Learned estimates of DFT results for possibly hypothetical materials

Cs$_3$HfF$_7$ (Cm) / ML-r²SCAN / electron effective mass 0.53 m_0
FeV$_6$Se$_6$ (P$\bar{6}$2m) / ML-r2SCAN+rVV10 / predicted electronic band gap 0.00 eV
Ag$_2$MgSiO$_4$ (I$\bar{4}$), $\mathrm{Al_{Mg}}$ center / ML-HSE (remark: further charges may be stable) / (-/0) thermodynamic transition level above the valence band edge 2.82 eV
(0001) Ti$_2$InAs surface (P6$_3$/mmc) / ML-GGA-PBEsol / surface energy 1.72 J m-2
Tb$_5$BiTe$_5$ (C2/m) / ML-HSE (remark: 4f levels left out) / predicted electronic band gap 0.00 eV
FeHO (F-43m) / ML-HSE / predicted electronic band gap 2.88 eV
hexagonal K$_3$As(0001)/cubic CaO(100) interface / ML-r2SCAN+rVV10 (remark: this method failed a lab check) / work per unit area to separate the interface into two free surfaces 0.28 J m-2
Hf$_6$Zr$_3$Ni$_6$S$_{21}$N (P2$_1$/m) / ML-r2SCAN+rVV10 / formation enthalpy -1.40 eV per atom
Sc$_2$Rh$_5$Ge (Pbam), Rh vacancy diffusion, path: the easiest / ML-r2SCAN on a learned potential's paths / migration energy ΔE$_m$ 1.71 eV
KGaHf$_3$CN$_4$ (R3m) / ML-r²SCAN / formation enthalpy -1.28 eV per atom
ordered In$_{0.25}$Ga$_{1.75}$O$_3$ (P$\bar{1}$), Ga vacancy diffusion, ion charge: 2, path: the easiest / ML-HSE06 on a learned potential's paths / migration energy ΔE$_m$ 1.50 eV
amorphous magnesium gallium oxide (Ga/(Mg+Ga) = 0.27) / ML-r2SCAN+rVV10 (remark: a learned potential made the glass) / Young modulus 120 GPa
orthorhombic SrGa$_2$Te$_4$(110) deposited on tetragonal Ag$_2$BaGeS$_4$(100) / ML-r2SCAN+rVV10 with HSE06 band edges / barrier height for holes going from the film to the substrate -0.20 eV
(01$\bar{1}$2) V$_9$Zn$_3$Pd$_8$ surface (R$\bar{3}$m) / ML-r2SCAN+rVV10 / E$_{vac}$ − E$_F$ 4.32 eV
Sr3WO6 (P-4) / ML-r²SCAN / isotope-pure κ$_{ph}$ at room temperature, averaged over directions (BTE, r2SCAN) 2.70 W/(m·K)
InAs/In0.875Al0.125Sb on In0.875Al0.125Sb(001) / ML-HSE06 with spin–orbit coupling (remark: this method failed a lab check) / barrier height for electrons going from the first layer to the second layer 0.88 eV
Tb$_6$Gd$_9$Sb$_5$O$_{15}$ (Fmm2), temperature: 300 K / ML-r²SCAN / lattice thermal conductivity without isotope scattering 3.13 W/(m·K)
(110) ThIn$_2$GeO$_7$ surface (P$\bar{4}$3m) / ML-RPBE / RPBE adsorption energy of C 4.09 eV
RbAgZnSe$_2$ (Cmme) / ML-HSE / predicted electronic band gap 2.59 eV
I41/amd YSi2(001) on P2/c GdTaO4(001) / ML-r2SCAN+rVV10 with HSE06 band edges (remark: this method failed a lab check; 4f levels left out) / electron Schottky barrier 1.05 eV
rhombohedral Ga$_2$O$_3$(01$\bar{1}$2)/cubic MgRh$_2$O$_4$(111) interface / ML-r2SCAN+rVV10 (remark: this method failed a lab check) / work per unit area to separate the interface into two free surfaces 1.97 J m-2
crystalline Al$_3$Zr/a-ZrO$_2$ interface / ML-r²SCAN (remark: a learned potential made the glass) / unrelaxed W$_{sep}$ 2.33 J m-2
BaSrMg$_2$Co$_2$O$_8$ (Cmm2) / ML-HSE / high-frequency dielectric constant 4.59
Y$_5$RhAu$_9$ (I4) / ML-r²SCAN / bulk resistivity at room temperature 18.6 micro-ohm cm